| Formula | Space group | Case | Method | Remark | Result |
|---|---|---|---|---|---|
| YScO3/SrSnO3 grown on SrTiO3(001) | - | - | an ML model of a dielectric-dependent hybrid + SOC | this method failed a lab check | valence band offset (first layer relative to the second layer) 0.84 eV |
| Mn2 O6 W1 Zn1 | #146 | - | ML-HSE06 | - | electronic contribution to the dielectric constant 4.82 |
| Nb5CuB3 | C2/m | (31-2) surface | an ML model of the study of adsorption in HSE06 (starting from r2SCAN's structures) | - | HSE06 adsorption energy of H -1.29 eV |
| La2 P1 S5 | #2 | O at the S position | ML-r2SCAN with HSE06 band edges | further charges may be stable | (0/+1) charge transition level above the VBM 0.32 eV |
| Nb1 Si1 W2 | #131 | - | ML-r²SCAN | - | bulk modulus K 260 GPa |
| TaIr3 on CdS(0001) | - | - | ML-r²SCAN | - | specific interfacial energy 1.39 J m⁻² |
| Cd2 Mg3 Nb6 O45 Ru14 | #6 | - | ML-r²SCAN | - | bulk modulus K 202 GPa |
| Ca2 La1 Nb1 O6 | #146 | W at the Nb position | ML-HSE06 | further charges may be stable | (-1/0) charge transition level above the VBM 4.52 eV |